Estimated by a model fitted to DFT

Compound & Functional & Ideal work of separation [J m-2] \\
\hline
film of cementite-type Cr₃C(011) on cubic niobium-tin(100) & surrogate r2SCAN+rVV10 & 4.54 \\
film of δ-Ni₂Si(001) on fcc platinum(111) & surrogate r2SCAN+rVV10 & 4.51 \\